92.5SiO₂-7.5Ta₂O₅ glass (mol%)
functional: an ML model of a learned potential
specific mass: 2.9 g/cm³